Cu incorporated on the Zn sublattice (Cu_Zn) in HgZn3Se4 [Pmn2_1] was studied in ML-r2SCAN+rVV10, against HSE06's band edges, where its trap depth of the deepest defect level, relative to the nearest band edge equals 0.72 eV.

W incorporated on the Ga sublattice (W_Ga) in Ga2O3 [C2/m] was studied in ML-r2SCAN, against HSE06's band edges, where its trap depth of the deepest defect level, relative to the nearest band edge equals 1.40 eV.